Surrogate-model predictions

Formula	Theory	Remark	Result
A15 W (100) deposited on scheelite ZrGeO4 (001)	ML-predicted r²SCAN+rVV10	this method failed a lab check: work of separation	separation work 2.42 J m-2
antiferroelectric PbZrO3 (001) deposited on defect chalcopyrite ZnIn2Se4 (001)	ML-predicted r²SCAN+rVV10	-	separation work 1.18 J m-2
Au (001)/BaO-terminated BaTiO3 (001) interface	ML-predicted r²SCAN+rVV10	this method failed a lab check: a work of adhesion's change between two substrates	ideal work of separation (W_sep) 0.76 J m-2
hexagonal GaN (10-10) deposited on rosiaite-type PbSb2O6 (11-20)	ML-predicted r²SCAN+rVV10	-	separation work 2.1 J m-2